Estimates for ideal, clean interfaces

| formula | method | remark | result |
|---|---|---|---|
| tetragonal CuAl2(110) on fcc Pt(100) | surrogate r²SCAN+rVV10 | - | work of interfacial separation 5.2 J/m2 |
| cubic NiAl(110) on monoclinic TiO(20-1) | surrogate r²SCAN+rVV10 | - | work of interfacial separation 2.4 J/m2 |
| P63/mmc Hf(0001) on Fm-3m InTe(111) | surrogate r²SCAN+rVV10 | - | work of interfacial separation 2.3 J/m2 |
| Sn(100) on LaAlO3(10−10) (rhombohedral perovskite structure) | surrogate r²SCAN+rVV10 | this method failed a lab check: a work of adhesion's change between two substrates | work of separation (WoS) 0.7 J/m2 |
| orthorhombic Pd3Te2(110) on trigonal Sm2O2S(0001) | surrogate r²SCAN+rVV10 | this method failed a lab check: work of separation | work of interfacial separation 0.7 J/m2 |
| tetragonal Cu2WS4(001) on cubic NaCl(100) | surrogate r²SCAN+rVV10 | - | work of interfacial separation 0.2 J/m2 |
| orthorhombic SrSn(111) on L12 NbRh3(110) | surrogate r²SCAN+rVV10 | - | work of interfacial separation 3 J/m2 |
| Nb(110) on Al-ended Ti2AlC(0001) (211 MAX structure) | surrogate r²SCAN+rVV10 | this method has passed no lab check, and failed one on pairs that react | work of separation (WoS) 3.9 J/m2 |
| Pm-3m ScPd3(111) on P63/mmc Tb(0001) | surrogate r²SCAN+rVV10 | - | work of interfacial separation 3.3 J/m2 |
| monoclinic TaAs2(10-1) on cubic SrMg(100) | surrogate r²SCAN+rVV10 | - | work of interfacial separation 2 J/m2 |
| P63/mmc Hf2S(0001) on Ccce AuSn4(001) | surrogate r²SCAN+rVV10 | - | work of interfacial separation 3 J/m2 |
| cubic BP(111)B on orthorhombic AlInN2(010) [wurtzite (10-10)] | surrogate r²SCAN+rVV10 | - | work of interfacial separation 2.9 J/m2 |
| cubic LiBr(110) on C-type Dy2O3(110) | surrogate r²SCAN+rVV10 | - | work of interfacial separation 1 J/m2 |
| Fm-3m Al(110) on Pm-3m CoGa(110) | surrogate r²SCAN+rVV10 | - | work of interfacial separation 3.2 J/m2 |
| P-43m Cu3NbSe4(100) on F-43m GaP(110) | surrogate r²SCAN+rVV10 | - | work of interfacial separation 0.6 J/m2 |
| Fm-3m Ir(110) on Im-3m W(111) | surrogate r²SCAN+rVV10 | - | work of interfacial separation 6.9 J/m2 |